Machine-learning estimates, not calculations

formula  space group  case  theory  remark  result
AlN  -  (Fe_Al–Mn_i) defect complex  ML-predicted HSE06  shallow levels aren't counted  (0/-) acceptor level below the conduction band 1.61 eV
zinc-blende SiGe  F-43m  Ca on Ge's site next to Ga on Si's site, an ordered alloy  ML-estimated HSE06  shallow levels aren't counted  (0/-) acceptor level below the conduction band 0.72 eV
baddeleyite (ZrO2)  -  (Nb_Zr–S_O) defect complex  estimated HSE06  shallow levels aren't counted  donor ionization energy (+/0) 1.52 eV